Estimated by a model fitted to DFT

zinc-blende gallium antimonide, gallium-site hafnium paired with gallium-site lithium (Hf_Ga–Li_Ga) by ML-estimated HSE06 hybrid DFT => association energy (positive if bound) for Hf_Ga (q = +1) + Li_Ga (q = -2) ⇌ (Hf_Ga–Li_Ga) (q = -1) 0.48 eV
quartz (silicon dioxide) (space group P3₂21, trigonal), silicon-site phosphorus paired with an interstitial hydrogen atom (P_Si–Hᵢ) by estimated HSE06 hybrid DFT => association energy (positive if bound) for EF at midgap -0.01 eV
alpha-quartz germania (space group P3₁21, trigonal), germanium-site indium paired with germanium-site zinc (In_Ge–Zn_Ge) by estimated HSE06 hybrid DFT (remark: shallow levels aren't counted) => acceptor ionization energy (-1/0) 1.7 eV
beta-gallium(III) oxide (space group C2/m, monoclinic), gallium-site boron paired with an oxygen interstitial (B_Ga–Oᵢ) by ML-HSE06 hybrid DFT (remark: shallow levels aren't counted) => ε(-2/0) − Ev 3.37 eV
ZB gallium(III) arsenide, arsenic-site fluorine paired with arsenic-site sulfur (F_As–S_As) by ML-predicted HSE06 hybrid DFT => association energy (positive if bound) for F_As (q = 0) + S_As (q = +1) ⇌ (F_As–S_As) (q = +1) 0.54 eV
rhombohedral perovskite LAO, aluminum-site gallium paired with aluminum-site manganese (Ga_Al–Mn_Al) by ML-estimated HSE06 hybrid DFT => association energy (positive if bound) for Ga_Al (q = 0) + Mn_Al (q = +1) ⇌ (Ga_Al–Mn_Al) (q = +1) 0.09 eV
monoclinic InGaZnO₄ (IGZO) (space group P2/m, monoclinic), indium-site lanthanum paired with the gallium vacancy (La_In–V_Ga), ordered alloy structure by estimated HSE06 hybrid DFT => association energy (positive if bound) for La_In (q = 0) + V_Ga (q = -3) ⇌ (La_In–V_Ga) (q = -3) 0.23 eV
c-silicon, interstitial iron atom paired with an interstitial iron atom (Feᵢ–Feᵢ) by ML-predicted HSE06 hybrid DFT => association energy (positive if bound) for Feᵢ (q = +1) + Feᵢ (q = +1) ⇌ (Feᵢ–Feᵢ) (q = +2) 0 eV
A-type lanthana, interstitial potassium atom paired with an interstitial vanadium atom by ML-predicted HSE06 hybrid DFT (remark: shallow levels aren't counted) => ε(+3/+4) − Ev 2.68 eV
wurtzite zinc(II) oxide, oxygen-site fluorine paired with an interstitial fluorine atom (F_O–Fᵢ) by ML-predicted HSE06 hybrid DFT => association energy (positive if bound) for EF at the VBM 0.21 eV
wurtzite gallium(III) nitride (space group P6₃mc, hexagonal), gallium-site niobium paired with gallium-site tin (Nb_Ga–Sn_Ga) by surrogate HSE06 hybrid DFT => association energy (positive if bound) for neutral pair from neutral constituents 0.11 eV
4H-silicon carbide, V_C-mediated Ni_C diffusion, 2- charge state by estimated HSE06 hybrid DFT => migration barrier 4.01 eV
baddeleyite-type hafnia, antisite oxygen on the hafnium sublattice paired with hafnium-site tin (O_Hf–Sn_Hf) by ML-HSE06 hybrid DFT (remark: shallow levels aren't counted) => ε(-4/-3) − Ev 4.36 eV
alpha-Al2O3 (space group R-3c), O on Al's site next to interstitial Cl by surrogate HSE06 hybrid DFT (remark: shallow levels aren't counted) => ε(0/+1) − Ev 2.48 eV
fluorite calcium fluoride, interstitial chlorine atom paired with a fluorine interstitial (Clᵢ–Fᵢ) by ML-estimated HSE06 hybrid DFT (remark: shallow levels aren't counted) => ε(-2/-1) − Ev 4.85 eV
HfZrO4 (space group Pc), Se on O's site next to Ti on Hf's site, an ordered alloy by ML-HSE06 hybrid DFT (remark: shallow levels aren't counted) => ε(+2/+4) − Ev 1.36 eV